Approximate values from a learned model for real and hypothetical materials (not simulated directly)

With ML-DFT-r2SCAN, we obtain for Al and Ru on each other's sites in cubic HfRu2Al20 [Fd-3m, #227] (charge: 0) a site-exchange energy for two neighboring atoms of 1.75 eV.